According to ML-PBEsol, ScTi₅C₆ [C2/m, No. 12] has a room-temperature resistivity of 9.9 micro-ohm cm.

According to ML-r²SCAN+rVV10, a (110)-oriented surface of Ga₂RuO₇ [Pa3̄, No. 205] has an ionization potential (IP) of 7.72 eV.

According to ML-r²SCAN+rVV10 with HSE06 band edges, an yttrium orthoaluminate (011̄2) [R3̄c]/germanium(110) [Fd3̄m] junction, coincidence cell 3 has a valence band offset of the film with respect to the substrate of -3.69 eV.

According to ML-r²SCAN+rVV10, a-Te₀.₇₉S₀.₁₁Ge₀.₀₅Ga₀.₀₅ (remark: a learned potential made the glass) has a material density of 5.36 g/cm^3.

According to ML-HSE06+SOC, the In₀.₈₇₅Ga₀.₁₂₅As₀.₆₂₅P₀.₃₇₅/In₀.₂₅Al₀.₇₅As₀.₅₆₂₅Sb₀.₄₃₇₅ heterojunction, pseudomorphic on InAs(110) (remark: this method failed a lab check) has a valence band offset of the first layer with respect to the second layer of -0.15 eV.

According to ML-r²SCAN, Re₄C₅Zn [I4̄m2, No. 119] has a G of 203 GPa.

At the ML-HSE06 level, a silver-on-niobium antisite defect (Ag_{Nb}) in Ag₃NbSe₄ [P4̄3m, No. 215] (remark: further charges may be stable) shows an ε(0/-1) − Ev of 0.69 eV.

According to ML-DD-RSH-CAM with spin-orbit coupling, Na₄Mn₃S₅ [Pnma, No. 62] has a predicted electronic band gap of 4.25 eV.

According to ML-r²SCAN, Ho₃Rh₄ [R3̄, No. 148] has an E_form of -0.87 eV/atom.

At the ML-r²SCAN level, a (102)-oriented surface of In₂SbTe [P4/mmm, No. 123] shows a vacuum work function of 4.45 eV.

At the ML-r²SCAN level, a (111)-oriented surface of Cu₃Al [Pm3̄m, No. 221] shows a vacuum work function of 4.86 eV.

According to an ML model of a learned potential, a-Te₀.₇₃Y₀.₂₇ has a mass density ρm of 5.29 g/cm^3.

At the ML-r²SCAN level, a (001)-oriented surface of Zr₂Y₃Ge₄ [P2₁/c, No. 14] shows a ΔE_ads(CH₃) at the r²SCAN level of -0.35 eV.

According to ML-r²SCAN+rVV10, VRh₃(100) [Pm3̄m] on a Ba₃As₂O₈(011̄2) [R3̄m] substrate (remark: this method failed a lab check) has a work per unit area to separate the interface into two free surfaces of 1.29 J m⁻².

At the ML-r²SCAN+rVV10 level, Sr2GeTe2Se2 [P21/m] shows a G of 16.3 GPa.

At the ML-r²SCAN+U level, K₄MnMo₄O₁₅ [P3̄, No. 147] shows a bulk modulus of 35.1 GPa.

At the ML-r²SCAN level, the (111) surface of Y2Al3Si [Pmm2] shows an E_ads(Cl) from r2SCAN of -2.20 eV.

At the ML-r²SCANh level, Mg₃Cd₁₂SnSe₁₆ [I4̄m2, No. 119] shows an E_form of -0.88 eV/atom.

According to ML-r²SCAN+rVV10, a (101̄1)-oriented surface of TiVTc₃P [P3̄m1, No. 164] has a vacuum work function of 4.21 eV.

According to ML-r²SCAN+rVV10 with HSE06 band edges, the titanium carbide (100)/monolayer zirconium triselenide contact (remark: this method failed a lab check) has an electron Schottky barrier of 0.44 eV.

According to ML-HSE06, amorphous magnesium silicon scandium oxynitride (Mg₀.₄₄Si₀.₄₄Sc₀.₁₂O₀.₇₆₆N₀.₄₉) (remark: a learned potential made the glass) has a predicted band gap including tail states of 4.07 eV.

According to ML-r²SCAN+rVV10, amorphous hafnium zirconium oxynitride (Hf₀.₅₆Zr₀.₄₄O₀.₈N₀.₈) (remark: a learned potential made the glass) has a material density of 8.09 g/cm^3.

At the ML-PBEsol level, Zr₂B₃C [P6/mmm, No. 191] shows a G of 223 GPa.

According to ML-HSE06, ferroelectric RbH₂AsO₄ has an optical permittivity ε_opt of 2.34.

According to ML-r²SCAN, V2Zn3Pt3Se11 [P3] (remark: without LO-TO splitting) has a top zone-centre optical mode of 307 1/cm.

According to ML-r²SCAN, amorphous silicon aluminum scandium oxynitride (Si₀.₈Al₀.₁₃Sc₀.₀₇O₀.₉₅N₀.₆₃₃) (remark: a learned potential made the glass) has a predicted band gap including tail states of 3.12 eV.

At the ML-r²SCAN level, Bi₂(SeS₃)₂(SeS₄) [C2/c, No. 15] shows a mean linear CTE at room temperature of 20.7 ×10⁻⁶ K⁻¹.

According to ML-r²SCAN, the interface between RePt and hafnium oxide (remark: a learned potential made the glass) has a work per unit area to separate the interface without relaxation of 1.94 J m⁻².

According to ML-r²SCAN, CaNi2P2 [I4/mmm] has a room-temperature resistivity of 15.8 micro-ohm cm.

According to ML-r²SCAN, the interface between Be₅Au and Ga₂AsSb(001) has an interface energy per unit area of 0.85 J m⁻².

According to ML-r²SCAN with HSE06 band edges, the interface between vanadium disilicide and zinc oxide (101̄0) (remark: this method failed a lab check) has an electron Schottky barrier of -0.15 eV.

At the ML-r²SCAN+rVV10 level, Sb₂Te₃H₁₀W₉O₂ [R3̄m, No. 166] shows an electron effective mass of 0.84 mₑ.